- AgCrZrTe$_{2}$S$_{2}$ in P2: ML-r2SCAN+rVV10 effective mass of electrons 1.21 mₑ
- PaO(AsO4) in C2/c: ML-r²SCAN effective mass of electrons 29 mₑ
- Nb3SBr4Cl3 in P3m1: ML-r2SCAN+rVV10 effective mass of electrons 3.5 mₑ
- SrHgO$_{2}$H$_{2}$Cl$_{2}$ in P3m1: ML-r2SCAN+rVV10 effective mass of electrons 0.46 mₑ
- Ge$_{3}$F$_{2}$S$_{2}$ in C2/m: ML-r2SCAN+rVV10 effective mass of electrons 0.45 mₑ
- Al$_{6}$Mg$_{4}$O$_{13}$ in I-43m: ML-r2SCAN+rVV10 effective mass of electrons 0.45 mₑ
- Ca2MgH6 in P-3m1: ML-r²SCAN effective mass of electrons 0.52 mₑ
- SmKP$_{2}$S$_{6}$ in P2$_{1}$: ML-r2SCAN+rVV10 effective mass of electrons 2.06 mₑ
- Na$_{4}$GeO$_{4}$ (sodium orthogermanate) in P-1: ML-r²SCAN effective mass of electrons 0.44 mₑ
- Rb$_{4}$Mn$_{4}$Se$_{5}$S$_{5}$ in Cm: ML-r2SCAN+rVV10 effective mass of electrons 1.77 mₑ
- Mn$_{3}$Cr$_{4}$P$_{6}$O$_{24}$ in P-1: ML-r2SCAN+U effective mass of electrons 8.0 mₑ
- ScSb$_{3}$S$_{6}$ in Pmn2$_{1}$: ML-r2SCAN+rVV10 effective mass of electrons 0.62 mₑ